Properties predicted by machine learning for known or invented materials (not calculations).

Calculations on β-Al₀.₂₅In₀.₅Ga₁.₂₅O₃/β-AlInₓGa₁₋ₓO₃ (x = 0.5), pseudomorphic on β-Ga₂O₃(010) with an ML model of a dielectric-dependent hybrid + spin-orbit coupling (remark: this method failed a lab check) yield a band offset CBM(β-AlIn₀.₅Ga₀.₅O₃) − CBM(β-Al₀.₂₅In₀.₅Ga₁.₂₅O₃) of 0.35 eV. Calculations on PbTiO₃/KSbO₃, pseudomorphic on KTa₀.₅Nb₀.₅O₃(001) with an ML model of a dielectric-dependent hybrid + spin-orbit coupling (remark: this method failed a lab check) yield a band offset CBM(KSbO₃) − CBM(PbTiO₃) of -2.34 eV. Calculations on Ca₀.₅Pb₀.₅Hf₀.₅Ti₀.₅O₃/AgTaₓNb₁₋ₓO₃ (x = 0.5), pseudomorphic on SrTiO₃(001) with an ML model of a dielectric-dependent hybrid + spin-orbit coupling (remark: this method failed a lab check) yield a band offset CBM(AgTa₀.₅Nb₀.₅O₃) − CBM(Ca₀.₅Pb₀.₅Hf₀.₅Ti₀.₅O₃) of -1.10 eV. Calculations on BaTiO₃/BiAlO₃, pseudomorphic on K₀.₅Ag₀.₅TaO₃(001) with an ML model of a dielectric-dependent hybrid + spin-orbit coupling (remark: this method failed a lab check) yield a band offset CBM(BiAlO₃) − CBM(BaTiO₃) of -0.03 eV. With an ML model of a dielectric-dependent hybrid + spin-orbit coupling, we obtain for PbTiO₃/PbHfO₃, pseudomorphic on NdGaO₃(001) (remark: this method failed a lab check) a band offset CBM(PbHfO₃) − CBM(PbTiO₃) of 0.58 eV. With an ML model of a dielectric-dependent hybrid + spin-orbit coupling, we obtain for LaScO3/Ba0.5Sr0.5TiO3 on LaAl0.75Sc0.25O3(001) (remark: this method failed a lab check) a band offset CBM(Ba₀.₅Sr₀.₅TiO₃) − CBM(LaScO₃) of -2.67 eV. Calculations on LaGaₓLu₁₋ₓO₃ (x = 0.5)/KNbO₃, pseudomorphic on LaInO₃(001) with an ML model of a dielectric-dependent hybrid + spin-orbit coupling (remark: this method failed a lab check) yield a band offset CBM(KNbO₃) − CBM(LaGa₀.₅Lu₀.₅O₃) of -3.69 eV. With an ML model of a dielectric-dependent hybrid + spin-orbit coupling, we obtain for CaZrO₃/NaSbO₃, pseudomorphic on KTaO₃(001) (remark: this method failed a lab check) a band offset CBM(NaSbO₃) − CBM(CaZrO₃) of -3.58 eV. Calculations on β-(AlₓIn₁₋ₓ)₂O₃ (x = 0.75)/β-(AlₓGa₁₋ₓ)₂O₃ (x = 0.25), pseudomorphic on β-AlGaO₃(010) with an ML model of a dielectric-dependent hybrid + spin-orbit coupling (remark: this method failed a lab check) yield a band offset CBM(β-Al₀.₅Ga₁.₅O₃) − CBM(β-Al₁.₅In₀.₅O₃) of -0.23 eV. With an ML model of a dielectric-dependent hybrid + spin-orbit coupling, we obtain for β-(AlₓGa₁₋ₓ)₂O₃ (x = 0.25)/β-(AlₓGa₁₋ₓ)₂O₃ (x = 0.625), pseudomorphic on β-Ga₂O₃(001) (remark: this method failed a lab check) a band offset CBM(β-Al₁.₂₅Ga₀.₇₅O₃) − CBM(β-Al₀.₅Ga₁.₅O₃) of 0.72 eV. Calculations on LaAl0.5Sc0.5O3/SrHf0.25Sn0.75O3 on LaAlO3(001) with an ML model of a dielectric-dependent hybrid + spin-orbit coupling (remark: this method failed a lab check) yield a band offset CBM(SrHf₀.₂₅Sn₀.₇₅O₃) − CBM(LaAl₀.₅Sc₀.₅O₃) of -1.15 eV. Calculations on β-Al₀.₇₅In₀.₅Ga₀.₇₅O₃/β-Al₀.₂₅In₀.₅Ga₁.₂₅O₃, pseudomorphic on β-Ga₂O₃(010) with an ML model of a dielectric-dependent hybrid + spin-orbit coupling (remark: this method failed a lab check) yield a band offset CBM(β-Al₀.₂₅In₀.₅Ga₁.₂₅O₃) − CBM(β-Al₀.₇₅In₀.₅Ga₀.₇₅O₃) of -0.27 eV. Calculations on β-Al₀.₇₅In₀.₅Ga₀.₇₅O₃/β-AlGaO₃, pseudomorphic on β-Al₀.₅Ga₁.₅O₃(001) with an ML model of a dielectric-dependent hybrid + spin-orbit coupling (remark: this method failed a lab check) yield a band offset CBM(β-AlGaO₃) − CBM(β-Al₀.₇₅In₀.₅Ga₀.₇₅O₃) of 0.94 eV. Calculations on LaₓY₁₋ₓLuO₃ (x = 0.5)/PbSnO₃, pseudomorphic on La₀.₅Bi₀.₅In₀.₅Lu₀.₅O₃(001) with an ML model of a dielectric-dependent hybrid + spin-orbit coupling (remark: this method failed a lab check) yield a band offset CBM(PbSnO₃) − CBM(La₀.₅Y₀.₅LuO₃) of -3.39 eV. With an ML model of a dielectric-dependent hybrid + spin-orbit coupling, we obtain for Sr₀.₅Pb₀.₅Zr₀.₇₅Ti₀.₂₅O₃/Sr₀.₅Ca₀.₅Sn₀.₂₅Ti₀.₇₅O₃, pseudomorphic on SrTiO₃(001) (remark: this method failed a lab check) a band offset CBM(Sr₀.₅Ca₀.₅Sn₀.₂₅Ti₀.₇₅O₃) − CBM(Sr₀.₅Pb₀.₅Zr₀.₇₅Ti₀.₂₅O₃) of -0.57 eV. With an ML model of a dielectric-dependent hybrid + spin-orbit coupling, we obtain for β-Al₀.₅In₀.₂₅Ga₁.₂₅O₃/β-AlₓIn₁₋ₓGaO₃ (x = 0.5), pseudomorphic on β-Al₀.₅Ga₁.₅O₃(001) (remark: this method failed a lab check) a band offset CBM(β-Al₀.₅In₀.₅GaO₃) − CBM(β-Al₀.₅In₀.₂₅Ga₁.₂₅O₃) of -0.25 eV. With an ML model of a dielectric-dependent hybrid + spin-orbit coupling, we obtain for β-Al0.75In0.25GaO3/β-Al0.75In0.5Ga0.75O3 on β-Al1.25In0.5Ga0.25O3(−201) (remark: this method failed a lab check) a band offset CBM(β-Al₀.₇₅In₀.₅Ga₀.₇₅O₃) − CBM(β-Al₀.₇₅In₀.₂₅GaO₃) of -0.25 eV. Calculations on β-In0.5Ga1.5O3/β-AlIn0.5Ga0.5O3 on β-Al1.25Ga0.75O3(010) with an ML model of a dielectric-dependent hybrid + spin-orbit coupling (remark: this method failed a lab check) yield a band offset CBM(β-AlIn₀.₅Ga₀.₅O₃) − CBM(β-In₀.₅Ga₁.₅O₃) of 0.55 eV. With an ML model of a dielectric-dependent hybrid + spin-orbit coupling, we obtain for KNbO₃/KTaₓNb₁₋ₓO₃ (x = 0.75), pseudomorphic on YGaO₃(001) (remark: this method failed a lab check) a band offset CBM(KTa₀.₇₅Nb₀.₂₅O₃) − CBM(KNbO₃) of 0.45 eV. With an ML model of a dielectric-dependent hybrid + spin-orbit coupling, we obtain for β-(InₓGa₁₋ₓ)₂O₃ (x = 0.25)/β-(AlₓGa₁₋ₓ)₂O₃ (x = 0.75), pseudomorphic on β-Al₀.₂₅Ga₁.₇₅O₃(010) (remark: this method failed a lab check) a band offset CBM(β-Al₁.₅Ga₀.₅O₃) − CBM(β-In₀.₅Ga₁.₅O₃) of 2.01 eV. Calculations on KₓAg₁₋ₓNbO₃ (x = 0.5)/BiLuO₃, pseudomorphic on GdScO₃(001) with an ML model of a dielectric-dependent hybrid + spin-orbit coupling (remark: this method failed a lab check) yield a band offset CBM(BiLuO₃) − CBM(K₀.₅Ag₀.₅NbO₃) of 1.69 eV. Calculations on β-AlIn0.25Ga0.75O3/β-Ga2O3 on β-Al0.75Ga1.25O3(−201) with an ML model of a dielectric-dependent hybrid + spin-orbit coupling (remark: this method failed a lab check) yield a band offset CBM(β-Ga₂O₃) − CBM(β-AlIn₀.₂₅Ga₀.₇₅O₃) of -0.61 eV. With an ML model of a dielectric-dependent hybrid + spin-orbit coupling, we obtain for β-(InₓSc₁₋ₓ)₂O₃ (x = 0.25)/β-Al₀.₇₅In₀.₅Ga₀.₇₅O₃, pseudomorphic on β-Al₁.₅In₀.₅O₃(001) (remark: this method failed a lab check) a band offset CBM(β-Al₀.₇₅In₀.₅Ga₀.₇₅O₃) − CBM(β-In₀.₅Sc₁.₅O₃) of -1.23 eV. Calculations on β-AlGaO₃/β-AlₓIn₁₋ₓGaO₃ (x = 0.75), pseudomorphic on β-AlIn₀.₅Ga₀.₅O₃(010) with an ML model of a dielectric-dependent hybrid + spin-orbit coupling (remark: this method failed a lab check) yield a band offset CBM(β-Al₀.₇₅In₀.₂₅GaO₃) − CBM(β-AlGaO₃) of -0.52 eV. With an ML model of a dielectric-dependent hybrid + spin-orbit coupling, we obtain for SrₓCa₁₋ₓSnO₃ (x = 0.5)/SrₓPb₁₋ₓZrO₃ (x = 0.5), pseudomorphic on SrZr₀.₅Ti₀.₅O₃(001) (remark: this method failed a lab check) a band offset CBM(Sr₀.₅Pb₀.₅ZrO₃) − CBM(Sr₀.₅Ca₀.₅SnO₃) of 1.27 eV. Calculations on SrSnO₃/LaYO₃, pseudomorphic on PrLuO₃(001) with an ML model of a dielectric-dependent hybrid + spin-orbit coupling (remark: this method failed a lab check) yield a band offset CBM(LaYO₃) − CBM(SrSnO₃) of 3.51 eV. Calculations on La0.5Y0.5ScO3/KTaO3 on SrTiO3(001) with an ML model of a dielectric-dependent hybrid + spin-orbit coupling (remark: this method failed a lab check) yield a band offset CBM(KTaO₃) − CBM(La₀.₅Y₀.₅ScO₃) of -2.78 eV. Calculations on SrHf0.5Ti0.5O3/LaAl0.25Lu0.75O3 on BaZr0.75Ti0.25O3(001) with an ML model of a dielectric-dependent hybrid + spin-orbit coupling (remark: this method failed a lab check) yield a band offset CBM(LaAl₀.₂₅Lu₀.₇₅O₃) − CBM(SrHf₀.₅Ti₀.₅O₃) of 2.32 eV. With an ML model of a dielectric-dependent hybrid + spin-orbit coupling, we obtain for β-(AlₓGa₁₋ₓ)₂O₃ (x = 0.25)/β-Al₀.₇₅In₀.₅Ga₀.₇₅O₃, pseudomorphic on β-Al₁.₅In₀.₂₅Ga₀.₂₅O₃(010) (remark: this method failed a lab check) a band offset CBM(β-Al₀.₇₅In₀.₅Ga₀.₇₅O₃) − CBM(β-Al₀.₅Ga₁.₅O₃) of -0.61 eV. With an ML model of a dielectric-dependent hybrid + spin-orbit coupling, we obtain for SrSnO₃/CaSnO₃, pseudomorphic on SrTiO₃(001) (remark: this method failed a lab check) a band offset CBM(CaSnO₃) − CBM(SrSnO₃) of 0.39 eV. Calculations on β-(AlₓGa₁₋ₓ)₂O₃ (x = 0.375)/β-(AlₓGa₁₋ₓ)₂O₃ (x = 0.75), pseudomorphic on β-Ga₂O₃(010) with an ML model of a dielectric-dependent hybrid + spin-orbit coupling (remark: this method failed a lab check) yield a band offset CBM(β-Al₁.₅Ga₀.₅O₃) − CBM(β-Al₀.₇₅Ga₁.₂₅O₃) of 0.69 eV. With an ML model of a dielectric-dependent hybrid + spin-orbit coupling, we obtain for β-Al1.25Ga0.75O3/β-Ga2O3 on β-Ga2O3(−201) (remark: this method failed a lab check) a band offset CBM(β-Ga₂O₃) − CBM(β-Al₁.₂₅Ga₀.₇₅O₃) of -1.04 eV.